{"compound": "amorphous Sb28Al18Te54", "method": "ML-r2SCAN", "remark": "a learned potential made the glass", "static k value": 25.9}
{"compound": "Hf₀.₈₉Sn₀.₀₈In₀.₀₃O₁.₉₈₅ glass", "method": "ML-r2SCAN", "remark": "a learned potential made the glass", "static k value": 18.7}
{"compound": "amorphous Ga43In33W24 oxide", "method": "ML-r2SCAN", "remark": "a learned potential made the glass", "static k value": 12.5}
{"compound": "Nb₁₄S₅₄Sn₃₂ glass", "method": "ML-r2SCAN", "remark": "a learned potential made the glass", "static k value": 25.6}
{"compound": "Y₀.₇₆Bi₀.₂₄O₁.₅ glass", "method": "ML-r2SCAN", "remark": "a learned potential made the glass", "static k value": 20.3}
{"compound": "Zn₀.₆₆Ge₀.₂₂Sn₀.₁₂O₁.₃₄ glass", "method": "ML-r2SCAN", "remark": "a learned potential made the glass", "static k value": 12.2}
{"compound": "Ti₀.₃₇W₀.₂₉Y₀.₂₅Zr₀.₀₉O₂.₁₆₅ glass", "method": "ML-r2SCAN", "remark": "a learned potential made the glass", "static k value": 19.0}
{"compound": "Si₀.₈₁Y₀.₁₉OxNy glass (N/(N+O) = 0.48)", "method": "ML-r2SCAN", "remark": "a learned potential made the glass", "static k value": 9.0}
{"compound": "Ge₁₃Si₁₉Te₆₈ glass", "method": "ML-r2SCAN", "remark": "a learned potential made the glass", "static k value": 15.5}
{"compound": "Sb₆₄Se₁₀Te₂₆ glass", "method": "ML-r2SCAN", "remark": "a learned potential made the glass", "static k value": 41.8}
{"compound": "amorphous Si30P63H4O3 at 1.671 g/cm³", "method": "ML-r2SCAN", "remark": "a learned potential made the glass", "static k value": 8.3}
{"compound": "Al₀.₅₈Si₀.₄₂OxNy glass (N/(N+O) = 0.6)", "method": "ML-r2SCAN", "remark": "a learned potential made the glass", "static k value": 9.0}